Machine-learning estimates for possibly hypothetical materials (not calculations).

formula; symmetry; theory; effective e33 along the optimum direction [C m⁻²]
TlNbO2Cl2; #38; ML-r²SCAN; 2.04
BiO(PO3); #39; ML-r²SCAN+rVV10 and r²SCAN; 2.00
Ba4SbPO; #107; ML-r²SCAN+rVV10 and r²SCAN; 0.34
ZnAlON; #29; ML-r²SCAN; 1.14
LaSm3Hg2Te4Se4; #5; ML-r²SCAN+rVV10 and r²SCAN; 0.23
Sn3Mo9Se16S8; #187; ML-r²SCAN+rVV10 and r²SCAN; 0.03
GaAsO3Se; #1; ML-r²SCAN; 0.46
Ag4MgGe2S7; Cc; ML-r²SCAN; 0.39